Formula, Symmetry, Case, Functional, Remark, Result
Ga2TeS2, I4_1md, (110) surface plane, ML-r2SCAN+rVV10, -, surface energy 0.6 J/m2
La8Rh5Au, P4/mmm, -, ML-DFT (r2SCAN), -, plasma frequency 3.0 eV
Zr3Ga4C6, R-3m, -, ML-DFT (r2SCAN), -, mean linear thermal expansion at 300 K 7 ppm/K
tin (Sn), Fd-3m, isolated Bi solute atom, ML-DFT (r2SCAN), -, heat of solution from its element 0.4 eV
Fm-3m TiN(100) on I4/mmm SrO2(001), -, -, ML-r2SCAN+rVV10 with HSE06 band edges, this method failed a lab check, electron barrier 2.5 eV
fcc Cu(111) on a cubic CaO(100) substrate, -, -, ML-r2SCAN+rVV10, this method failed a lab check, work of separation 0.9 J/m²
amorphous Hf45Zr36Ni19 oxide, -, -, ML-r2SCAN+rVV10, a learned potential made the glass, formation energy -3.5 eV/atom
Tm–BAs(110) interface, -, -, ML-DFT (r2SCAN), -, interface energy -2.6 J/m²
zincblende magnesium telluride, -, (001) surface plane, ML-r2SCAN+rVV10, -, ionization energy 6.1 eV
a-SiGeOx (Si:Ge = 93:7), -, -, ML-r2SCAN with HSE06's shift, a learned potential made the glass; this method failed a lab check, estimated Tauc gap 6.8 eV
niobium oxyphosphate (NbO(PO4)), Cmc2_1, (110) surface plane, ML-DFT (r2SCAN), -, ionization energy 8.6 eV
Nb4As2RuO16, P321, -, ML-hybrid DFT (HSE06), -, estimated band gap 1.9 eV